The numbers that follow are not calculations or measurements: all are machine-learned estimates of what the specified method would give. Some random noise has been added.

Result for Ni3Ge on SiGe(100) with one iron atom in an interstitial position at the interface (remark: an idealized interface), ML-DFT-r2SCAN level, interface segregation energy (referenced to the dopant inside the semiconductor, negative if the best interface site attracts it): -2.1 eV.
At the ML-DFT-r2SCAN level, the dopant segregation energy for the VCoSi/silicon(111) interface with the Zr_i defect (remark: an idealized interface) is -2.7 eV.
Turning to silver(001) in contact with titanium disilicide (111) (C49 structure) across an interface containing zirconium at a dose of 1.1e15 cm^-2 (remark: this method has passed no lab check, and failed one on pairs that react), the ML-r2SCAN+rVV10 interfacial work of separation (both surfaces relaxed, impurity retained by the one that binds it more strongly) amounts to 2.6 J m-2.
Method: ML-DFT-HSE06; property: complex binding energy (neutral pair from neutral constituents, positive = bound); structure: a complex of a zinc substitutional on germanium and a scandium substitutional on germanium in zinc-blende GeSi (ordered alloy); value: 0.54 eV.
Checked the ML-DFT-HSE06 complex binding energy (neutral pair from neutral constituents, > 0 is attractive) for interstitial Al next to interstitial Nb in cubic BAs (F-43m) and got 1.2 eV.
